Estimated by a model fitted to DFT

crystal; theory; work of separation [J/m²]
fcc Au(100)/bcc Cr(100) interface; ML-estimated r²SCAN+rVV10; 4.24
R3m NiS(02-21) on P63/m Ti3Se4(10-10); ML-estimated r²SCAN+rVV10; 1.79